- BaCa3Ge2Ga2Po6Te2 in Fmmm, (0 1 1) face: ML-r2SCAN+rVV10 surface energy 0.5 J/m2
- orthorhombic Ag3Sn (100)/hexagonal Nb2GaC (0001): ML-r2SCAN+rVV10 (remark: this method failed a lab check) work of separation 3.4 J/m²